We used a machine-learned model to estimate what the named method would give for every value below; these are not calculations or measurements. Some random noise has been added.

Density functional theory with ML-predicted DFT (r2SCAN) puts the interfacial dopant segregation energy for the Hf (hcp)/Si(001) interface with C occupying one Si site (remark: an idealized interface) at about -1.49 eV.
Result for Sb at a site normally held by Ge at the interface of Ge(110) with an overlayer of LaSi (remark: an idealized interface), ML-predicted DFT (r2SCAN) level, interfacial dopant segregation energy: -1.55 eV.
Q: What is the ML-predicted DFT (r2SCAN) solute segregation energy (energy with the dopant at its preferred interface site less that with it in the semiconductor) for a substitutional Mg atom at the interface between WC and Si(111) (remark: an idealized interface)? A: -3.5 eV.
This section concerns amorphous Ti0.8Si0.2O2 on SiGe(001) with the Ni_i defect at the interface (remark: an idealized interface; a learned potential made the glass), whose dopant segregation energy (best interface site relative to the semiconductor interior, negative if the interface is preferred) in ML-predicted DFT (r2SCAN) is about 0.12 eV.
For substitutional As at the Si(111) face beneath a layer of IrGa (remark: an idealized interface), the segregation energy (best interface site versus semiconductor bulk, negative values favour pile-up) at the ML-predicted DFT (r2SCAN) level of theory is -0.5 eV.
We consider B substituting for Si at an interface site in the GdSi/Si(110) stack (remark: an idealized interface), for which the ML-predicted DFT (r2SCAN) segregation energy (minimum dopant energy over interface sites minus its energy within the semiconductor) is -1.63 eV.
ML-predicted DFT (r2SCAN) segregation energy (minimum dopant energy over interface sites minus its energy within the semiconductor) for In on the Si sublattice at the junction of HfGe2 and Si(110) (remark: an idealized interface): -1.8 eV.
The entry for one Al atom in an interstitial position at an interface site in the amorphous HfO2/Si3Ge(001) stack (remark: an idealized interface; a learned potential made the glass) records the ML-predicted DFT (r2SCAN) interfacial dopant segregation energy as about -3.97 eV.
For a system consisting of an extra Cl atom between lattice sites in the interfacial region of Rh2Ge (Co2Si type)/SiGe(001) (remark: an idealized interface), the ML-predicted DFT (r2SCAN) interfacial dopant segregation energy is -2.12 eV.
